Surrogate-model predictions

Within ML-DFT-HSE06, an antimony atom occupying a tin lattice site next to beryllium in an interstitial position (Sb_{Sn}–Be_{i}) in α-SnO (P4/nmm) is found to have an E_bind (positive if bound) for Fermi level at the conduction band minimum of -0.31 eV.

Cobalt in an interstitial position next to iron in an interstitial position (Co_{i}–Fe_{i}) in alpha-Al2O3 was studied in surrogate DFT-HSE06 (remark: shallow levels aren't counted), where its transition level ε(+4/+3) measured from the VBM equals 2.39 eV.

Sr on In's site next to Zn on In's site in zinc-blende InP (F-43m) was studied in ML-estimated DFT-HSE06, where its E_bind (positive if bound) for Fermi level in the middle of the gap equals -0.19 eV.

A calcium atom occupying a hafnium lattice site next to a rhenium atom occupying a hafnium lattice site (CaHf–ReHf) in polar orthorhombic HfO2 (Pca21) was studied in ML-estimated DFT-HSE06, where its E_bind (positive if bound) for Ca_{Hf}^{-2} + Re_{Hf}^{-4} → (Ca_{Hf}–Re_{Hf})^{-6} equals -1.04 eV.

Within surrogate DFT-r2SCAN, diffusion of gallium-site tungsten via gallium vacancies in GaN (net charge 0) is found to have a migration barrier of 2.87 eV.

A gallium atom occupying a tungsten lattice site next to beryllium in an interstitial position (Ga_{W}–Be_{i}) in 2H-WSe2 was studied in surrogate DFT-HSE06, where its E_bind (positive if bound) for Ga_{W}^{-2} + Be_{i}^{+1} → (Ga_{W}–Be_{i})^{-1} equals 2.27 eV.

Hf on Si's site next to interstitial Fe in ZrSiO4 (I41/amd) was studied in ML-estimated DFT-HSE06 (remark: shallow levels aren't counted), where its transition level ε(+3/+2) measured down from the CBM equals 5.09 eV.

Within ML-estimated DFT-HSE06, In on B's site next to interstitial F in cubic BAs (F-43m) is found to have an E_bind (positive if bound) for neutral defects of 0.41 eV.

Fluorine in an interstitial position next to potassium in an interstitial position (F_{i}–K_{i}) in low quartz (SiO2) was studied in ML-DFT-HSE06, where its E_bind (positive if bound) for Fermi level at the valence band maximum equals -0.48 eV.

Within ML-predicted DFT-HSE06, a gallium atom occupying an oxygen lattice site next to a phosphorus atom occupying an oxygen lattice site (GaO–PO) in sinoite (Si2N2O) (remark: shallow levels aren't counted) is found to have a transition level ε(-3/-4) measured from the VBM of 6.27 eV.

Ga on As's site next to Ti on In's site in CuAu-I ordered InGaAs2 (P-4m2) (an ordered alloy) was studied in estimated DFT-HSE06, where its E_bind (positive if bound) for neutral defects equals 1.04 eV.

Mn_{i} migration in cuprite Cu2O (doubly positive) was studied in ML-estimated DFT-HSE06, where its migration barrier equals 0.53 eV.

Within ML-predicted DFT-HSE06, an arsenic atom occupying a silicon lattice site next to cobalt in an interstitial position (As_{Si}–Co_{i}) in 4H-SiC is found to have an E_bind (positive if bound) for As_{Si}^{+1} + Co_{i}^{0} → (As_{Si}–Co_{i})^{+1} of 0.11 eV.

Within ML-estimated DFT-HSE06, a hafnium atom occupying a lanthanum lattice site next to chlorine in an interstitial position (Hf_{La}–Cl_{i}) in A-La2O3 (remark: shallow levels aren't counted) is found to have a transition level ε(+2/+1) measured down from the CBM of 2.91 eV.

Within ML-DFT-r2SCAN, Cr_{i} migration in rhombohedral AlLaO3 (singly positive) is found to have a migration barrier of 1.79 eV.

Within ML-DFT-HSE06, Ga on Al's site next to interstitial C in wurtzite AlN (P63mc) is found to have an E_bind (positive if bound) for Ga_{Al}^{0} + C_{i}^{0} → (Ga_{Al}–C_{i})^{0} of 0.1 eV.

P_{i} migration in CdTe (net charge 0) was studied in ML-DFT-r2SCAN, where its migration barrier equals 0.57 eV.

A fluorine atom occupying an oxygen lattice site next to a zirconium atom occupying a germanium lattice site (FO–ZrGe) in tetragonal GeO2 was studied in ML-DFT-HSE06, where its E_bind (positive if bound) for Fermi level in the middle of the gap equals 0.17 eV.

A carbon atom occupying a silicon lattice site next to potassium in an interstitial position (C_{Si}–K_{i}) in beta-Si3N4 was studied in ML-predicted DFT-HSE06 (remark: shallow levels aren't counted), where its transition level ε(0/-1) measured from the VBM equals 3.37 eV.

Within ML-predicted DFT-r2SCAN, B migration by the interstitial mechanism in HfSiO4 (I41/amd) (zircon-type, charge +1) is found to have a migration barrier of 1.15 eV.

Within estimated DFT-HSE06, a phosphorus atom occupying a nitrogen lattice site next to a zirconium atom occupying a boron lattice site (PN–ZrB) in h-BN (P63/mmc) is found to have an E_bind (positive if bound) for neutral defects of 0.7 eV.

Within ML-predicted DFT-HSE06, Mn on Ce's site next to Na on Ce's site in ceria (CeO2) (Fm-3m) (remark: shallow levels aren't counted) is found to have a transition level ε(-2/-3) measured from the VBM of 1.66 eV.

Iron in an interstitial position next to sodium in an interstitial position (Fe_{i}–Na_{i}) in Si was studied in estimated DFT-HSE06, where its E_bind (positive if bound) for neutral defects equals 0.15 eV.

Al_{i} migration in ordered zinc-blende SiGe (singly negative) was studied in surrogate DFT-HSE06, where its migration barrier equals 1.17 eV.

Interstitial vanadium diffusion in AlAs (singly positive) was studied in ML-estimated DFT-HSE06, where its migration barrier equals 1.11 eV.

Within ML-predicted DFT-HSE06, a magnesium atom occupying a molybdenum lattice site next to a tungsten atom occupying a molybdenum lattice site (MgMo–WMo) in molybdenite (MoS2) (P63/mmc) is found to have an E_bind (positive if bound) for Mg_{Mo}^{-3} + W_{Mo}^{0} → (Mg_{Mo}–W_{Mo})^{-3} of -0.06 eV.

Interstitial Mn next to interstitial Zn in wurtzite ZnO (P63mc) was studied in surrogate DFT-HSE06, where its E_bind (positive if bound) for neutral defects equals 0.95 eV.

Within ML-DFT-HSE06, a phosphorus atom occupying a gallium lattice site next to a missing gallium atom (PGa–VGa) in beta-Ga2O3 (C2/m) is found to have an E_bind (positive if bound) for neutral defects of 6.01 eV.

Within surrogate DFT-HSE06, a beryllium atom occupying a calcium lattice site next to nitrogen in an interstitial position (Be_{Ca}–N_{i}) in cubic CaF2 is found to have an E_bind (positive if bound) for neutral defects of 0.92 eV.

Within ML-estimated DFT-HSE06, a gallium atom occupying a zirconium lattice site next to a tungsten atom occupying a zirconium lattice site (GaZr–WZr) in monoclinic ZrO2 (P21/c) (remark: shallow levels aren't counted) is found to have a transition level ε(-1/-2) measured from the VBM of 4.96 eV.

Diffusion of magnesium-site phosphorus via magnesium vacancies in MgO (singly positive) was studied in surrogate DFT-r2SCAN, where its migration barrier equals 2.99 eV.

A beryllium atom occupying a zinc lattice site next to an iron atom occupying a zinc lattice site (BeZn–FeZn) in ZnSe was studied in ML-estimated DFT-HSE06 (remark: shallow levels aren't counted), where its transition level ε(+1/0) measured from the VBM equals 0.29 eV.